# Output of a DFT surrogate (not simulated directly)

Ca$_2$TiPt$_4$Ge$_3$ in P$\bar{4}$m2, (001) surface plane; ML-DFT-r2SCAN; surface energy γ: 1.12 J/m²
HfCu2Co15 in P-6m2; ML-r2SCAN, quasi-harmonic to first order; average linear CTE at 300 K (r2SCAN): 12.4 ppm/K
Ga$_3$TiN$_4$ in Pm$\bar{3}$m; ML-DFT-r2SCAN; intraband plasma frequency: 5.16 eV
Fe(110) on top of N-terminated MoN(11$\bar{2}$0); ML-r2SCAN+rVV10 (remark: this method failed a lab check); work of separation: 3.04 J/m²
Y$_2$O$_3$(110) [Ia$\bar{3}$]/FeP$_2$(101) [Pnnm]; ML-r2SCAN+rVV10 with HSE06 band edges; valence-band offset (Y$_2$O$_3$ minus FeP$_2$): -2.62 eV
ZnCaTeSe in P$\bar{4}$m2; ML-r2SCAN+rVV10; predicted VBM–CBM gap: 1.91 eV
AlP(110)/Tl2PtCl6(111) junction; ML-r2SCAN+rVV10 with HSE06 band edges; valence-band offset (AlP minus Tl$_2$PtCl$_6$): 1.12 eV
NaBaBi in P$\bar{6}$2m, neutral vacant Na site, sodium chemical potential at its upper limit; ML-DFT-r2SCAN; formation energy E$_f$: 1.37 eV
a-Sc$_{0.9}$Zr$_{0.1}$O$_{1.55}$ on top of InP; ML-r2SCAN with hybrid band edges (remark: a learned potential made the glass; this method failed a lab check); conduction band discontinuity (Sc$_{0.9}$Zr$_{0.1}$O$_{1.55}$ relative to InP): 2.52 eV
Rh(001) on HfGeO4(112) (scheelite structure); ML-r2SCAN+rVV10 (remark: this method failed a lab check); work of separation: 2.05 J/m²
YCuP2 in P21/m; ML-r2SCAN+rVV10; formation energy: -0.98 eV atom⁻¹
CaZrTeO6 in P312, Te on Zr's site, in the growth that favours it most; ML-r2SCAN with HSE06 band edges (remark: further charges may be stable); formation energy ΔE$_f$ with the Fermi level at the center of the bandgap: 0.14 eV
Nb2Pd3Se8 in Pbam, V on Nb's site; ML-r2SCAN with HSE06 band edges (remark: further charges may be stable); ε(+1/0) − E$_v$: 0.15 eV
TaP4S4I5 in P-1; ML-r2SCAN+rVV10; effective hole mass: 4.0 m_e
P63mc AlN(10-10) on Ibam SiS2(010), fit 2; ML-r2SCAN+rVV10 with HSE06 band edges; valence-band offset (AlN minus SiS$_2$): 0.63 eV
bilayer Al2Se3; ML-r2SCAN+rVV10 (remark: this method failed a lab check); work of separation: 0.248 J/m²